Output of a DFT surrogate for known or invented materials (not calculations)

zinc phosphorus trisulfide in No. 2 by ML-r2SCAN+SOC => conduction-band spin-splitting coefficient α 0.000 eV Å
NaMg2ReO6 (sodium magnesium rhenium oxide) in No. 14 by ML-r2SCAN+SOC => conduction-band spin-splitting coefficient α 0.000 eV Å
K2HfSeS2 in No. 63 by ML-r2SCAN+SOC => conduction-band spin-splitting coefficient α 0.000 eV Å
Rb2Li4PBr3 in No. 23 by ML-r2SCAN+SOC => conduction-band spin-splitting coefficient α 0.069 eV Å
Cs3As2F9 in No. 164 by ML-r2SCAN+SOC => conduction-band spin-splitting coefficient α 0.000 eV Å
Rb3Na10Li3Mn2Be6H32 in No. 164 by ML-r2SCAN+SOC => conduction-band spin-splitting coefficient α 0.000 eV Å
Mg2InAsTe2 in No. 36 by ML-r2SCAN+SOC => conduction-band spin-splitting coefficient α 0.146 eV Å
SrLi2Se2 (strontium lithium selenide) in No. 164 by ML-r2SCAN+SOC => conduction-band spin-splitting coefficient α 0.000 eV Å
K3Rb3Y2Nb4Se16 in P212121 by ML-r2SCAN+SOC => conduction-band spin-splitting coefficient α 0.076 eV Å
Mg2HgSe3 (magnesium mercury selenide) in No. 36 by ML-r2SCAN+SOC => conduction-band spin-splitting coefficient α 0.079 eV Å
C4H6F4K2N2O11Se4 in P-1 by ML-r2SCAN+SOC => conduction-band spin-splitting coefficient α 0.000 eV Å
CaAu2O4 (calcium gold oxide) in No. 88 by ML-r2SCAN+SOC => conduction-band spin-splitting coefficient α 0.000 eV Å
K3GaRh2O6 (potassium gallium rhodium oxide) in No. 12 by ML-r2SCAN+SOC => conduction-band spin-splitting coefficient α 0.000 eV Å
BaAlPdF7 (barium aluminum palladium fluoride) in No. 19 by ML-r2SCAN+SOC => conduction-band spin-splitting coefficient α 0.069 eV Å
SrCaY2CN2O4 in No. 55 by ML-r2SCAN+SOC => conduction-band spin-splitting coefficient α 0.000 eV Å
K2Ca(TeO3)2 in R-3m by ML-r2SCAN+SOC => conduction-band spin-splitting coefficient α 0.000 eV Å
Ag3(PF6)Cl2 in No. 71 by ML-r2SCAN+SOC => conduction-band spin-splitting coefficient α 0.000 eV Å
LaNd2GaO6 (lanthanum neodymium gallium oxide) in No. 51 by ML-r2SCAN+SOC => conduction-band spin-splitting coefficient α 0.000 eV Å
Sn14H12O3 in P-1 by ML-r2SCAN+SOC => conduction-band spin-splitting coefficient α 0.000 eV Å
Tl3Pb2I5Cl2 in No. 139 by ML-r2SCAN+SOC => conduction-band spin-splitting coefficient α 0.000 eV Å
(C6H10N2)Br2 in No. 2 by ML-r2SCAN+SOC => conduction-band spin-splitting coefficient α 0.000 eV Å
SrLu2O4 in Imm2 by ML-r2SCAN+SOC => conduction-band spin-splitting coefficient α 0.076 eV Å
NaCd3AgI4Br3 in P-1 by ML-r2SCAN+SOC => conduction-band spin-splitting coefficient α 0.000 eV Å
K2BaMo2Se8 (potassium barium molybdenum selenide) in No. 166 by ML-r2SCAN+SOC => conduction-band spin-splitting coefficient α 0.000 eV Å
GdBi3Mo2O12 (gadolinium bismuth molybdenum oxide) in No. 15 by ML-r2SCAN+SOC => conduction-band spin-splitting coefficient α 0.000 eV Å
ZnIn2GeN4 in No. 11 by ML-r2SCAN+SOC => conduction-band spin-splitting coefficient α 0.000 eV Å
Dy2SF4 in No. 136 by ML-r2SCAN+SOC => conduction-band spin-splitting coefficient α 0.000 eV Å
C12H16Cs2N12O16Zn in No. 12 by ML-r2SCAN+SOC => conduction-band spin-splitting coefficient α 0.000 eV Å
Tl2Ti(AcO3)2 in No. 166 by ML-r2SCAN+SOC => conduction-band spin-splitting coefficient α 0.000 eV Å
Sr2LaNbN4 in P2/m by ML-r2SCAN+SOC => conduction-band spin-splitting coefficient α 0.000 eV Å
AgSrPS4 in No. 62 by ML-r2SCAN+SOC => conduction-band spin-splitting coefficient α 0.000 eV Å
KTl2GaCl4 (potassium thallium gallium chloride) in No. 10 by ML-r2SCAN+SOC => conduction-band spin-splitting coefficient α 0.000 eV Å